At the ML-r2SCANh level, a neutral selenium vacancy in Mg5Te3Se2 (#119) (Se-rich limit) shows a formation energy of 4.61 eV.